Wherever a method is named below, the value is a machine-learned estimate of what it would give, not a calculation or measurement. Some random noise has been added.

Estimated bulk-to-interface transfer energy (dopant energy at the best interface site minus that in the semiconductor) for PtGe2 on Si(110) with an extra palladium atom between lattice sites at the interface (remark: an idealized interface) (surrogate DFT-r2SCAN): about -1.54 eV.
In this work, the solute segregation energy (energy with the dopant at its preferred interface site less that with it in the semiconductor) for an interstitial vanadium atom where Cr (bcc) meets Si(001) (remark: an idealized interface) at the surrogate DFT-r2SCAN level is about -2.45 eV.
We report the surrogate DFT-r2SCAN solute segregation energy (energy with the dopant at its preferred interface site less that with it in the semiconductor) for arsenic occupying one Si site placed at the BaSi6-on-Si(001) interface (remark: an idealized interface) as -1.3 eV.
In surrogate DFT-r2SCAN, the segregation energy (final minus initial energy as the dopant leaves the semiconductor interior for the best interface site) associated with an interstitial molybdenum atom at the boundary between SiGe(001) and a film of Re (remark: an idealized interface) is -2.72 eV.
Property: dopant segregation energy; system: the copper interstitial at the Ge(111) face beneath a layer of Ni2Si (remark: an idealized interface); surrogate DFT-r2SCAN value: -1.6 eV.
Surrogate DFT-r2SCAN bulk-to-interface segregation energy for interstitial zinc located at the Si(111)/Pt2Si boundary (remark: an idealized interface): -2.25 eV.
Surrogate DFT-r2SCAN | aluminum at a site normally held by Si at the TiPdGe/Si(001) interface (remark: an idealized interface) | segregation energy (best interface site versus semiconductor bulk, negative values favour pile-up) | about -1.31 eV
